Estimates, from a fitted model

For each compound: ML-estimated band gap [eV]; ML-estimated melting temperature [kelvin]; ML-estimated θ_D [kelvin]; ML-estimated heat of formation [eV/at.]
Nd$_2$Se$_4$O$_{11}$: 4.48 1000 280 -1.88
Ca$_6$Ge$_6$H$_{12}$O$_{24}$: 5.61 1200 450 -2.07
KAgSnS$_3$: 2.21 900 190 -0.71
B$_{0.96}$Ga$_{0.04}$P (F$\bar{4}$3m, No. 216): 2.13 2200 920 -0.54
MgHgGeS4: 2.78 1100 240 -0.75
Hg$_{0.92}$Mg$_{0.08}$S: 1.32 990 150 -0.34
Li2TaCuS4: 2.96 1100 240 -1.14
BaCu2SnS0.06Se3.94 (Ama2): 1.61 1100 210 -0.85
CeTl$_2$Ge$_{0.5}$P$_{1.5}$S$_7$: 2.34 1100 200 -0.89
ordered Zn$_{0.5}$Cd$_{1.5}$SCl$_2$: 3.27 940 200 -1.15
CrLa$_2$PSe$_8$Ti: 0.68 1300 220 -1.34
Li2SnSeTe2: 1.15 840 180 -0.74
Yb3Ge2O8F: 4.06 2100 430 -3.07
KNdS$_{0.11}$Se$_{1.89}$ (I$\bar{4}$2d, No. 122): 2.87 1600 230 -1.97
K$_2$In$_2$SiSe$_6$: 2.49 1000 170 -0.95
Sn0.4Ge0.6O2: 4.05 1700 610 -1.96
Na$_{3.6}$Li$_{0.4}$Sn$_3$Cl$_{10}$: 3.52 500 180 -1.52
GaAs$_{0.25}$P$_{0.75}$: 2.12 1600 410 -0.49
Cd$_3$AsS$_4$Br: 2.54 1000 210 -0.61
CsY2Li3Te5 (Cmcm): 1.72 1400 190 -1.41
Ba$_{0.5}$Ca$_{0.5}$ZrO$_3$: 5.16 2700 550 -3.68
Sr$_2$NiWS$_{4.8}$Se$_{1.2}$: 0.91 1400 240 -1.27
Ca₁.₅Cd₀.₅FeMoO₆: 1.40 1500 430 -2.35
SrB$_2$Se$_4$: 2.89 1100 230 -0.82